Approximate values from a learned model for possibly hypothetical materials (not first-principles results):

crystal & symmetry & method & result \\
\hline
FeCuAl & P4/nmm & ML-r2SCAN, quasi-harmonic to first order & α_V/3 at 300 K (r2SCAN) 13.6 ppm/K \\
Cs₉Rb₆Li₅Si₂₀ & P1̄ & ML-r2SCAN, quasi-harmonic to first order & α_V/3 at 300 K (r2SCAN) 27.9 ppm/K \\
Zr2InC & P63/mmc & ML-r2SCAN & average linear thermal expansion coefficient at 300 K 7.1 ppm/K \\
Mg₃Hg₄P₃Au₂ & P3̄ & ML-r2SCAN, quasi-harmonic to first order & α_V/3 at 300 K (r2SCAN) 20.1 ppm/K \\
CaBeP & P6₃/mmc & ML-r2SCAN, quasi-harmonic to first order & α_V/3 at 300 K (r2SCAN) 12.2 ppm/K \\
BaCN₂ & Pnma & ML-r2SCAN & average linear thermal expansion coefficient at 300 K 15.7 ppm/K \\
Mg₃Rh₂Pt & P3̄m1 & ML-r2SCAN & average linear thermal expansion coefficient at 300 K 11.3 ppm/K \\
YTi6BN8 & Cmmm & ML-r2SCAN, quasi-harmonic to first order & α_V/3 at 300 K (r2SCAN) 8.2 ppm/K \\
WAs₂O₇ & C2 & ML-r2SCAN & average linear thermal expansion coefficient at 300 K 7.4 ppm/K \\
Mg18Al5Zn12In6Ga4 & Cm & ML-r2SCAN, quasi-harmonic to first order & α_V/3 at 300 K (r2SCAN) 19.6 ppm/K \\
BaFeNiAs2 & I-4m2 & ML-r2SCAN, quasi-harmonic to first order & α_V/3 at 300 K (r2SCAN) 14.1 ppm/K \\
BaRh₂Se₂ & I4/mmm & ML-r2SCAN & average linear thermal expansion coefficient at 300 K 15.3 ppm/K \\
Y₃Au₃As₄ & I4̄3d & ML-r2SCAN, quasi-harmonic to first order & α_V/3 at 300 K (r2SCAN) 15.3 ppm/K \\
Ge₃W₂O₁₂ & Pbcn & ML-r2SCAN, quasi-harmonic to first order & α_V/3 at 300 K (r2SCAN) 3.4 ppm/K \\
Te₃As & C2/m & ML-r2SCAN, quasi-harmonic to first order & α_V/3 at 300 K (r2SCAN) 19.7 ppm/K \\
BeCN₂ & R3m & ML-r2SCAN & average linear thermal expansion coefficient at 300 K 5.1 ppm/K \\
Sr4IrO6 & R-3c & ML-r2SCAN & average linear thermal expansion coefficient at 300 K 12.0 ppm/K \\
BaAgSb & P63/mmc & ML-r2SCAN+rVV10 & average linear thermal expansion coefficient at 300 K 14.3 ppm/K \\
Ta₂MnNi₉ & C2/m & ML-r2SCAN & average linear thermal expansion coefficient at 300 K 9.3 ppm/K \\
KTa₃O₈ & P2₁/c & ML-r2SCAN, quasi-harmonic to first order & α_V/3 at 300 K (r2SCAN) 7.7 ppm/K \\
Na₄Sn₂Mo₃O₉F₁₂ & P2₁ & ML-r2SCAN, quasi-harmonic to first order & α_V/3 at 300 K (r2SCAN) 24.2 ppm/K \\
Mg4Co8P3N & P63mc & ML-r2SCAN, quasi-harmonic to first order & α_V/3 at 300 K (r2SCAN) 11.3 ppm/K \\
CoAl₂S₄ & Cmcm & ML-r2SCAN, quasi-harmonic to first order & α_V/3 at 300 K (r2SCAN) 7.9 ppm/K \\
Ce2SbO2 & I4/mmm & ML-r2SCAN & average linear thermal expansion coefficient at 300 K 13.1 ppm/K \\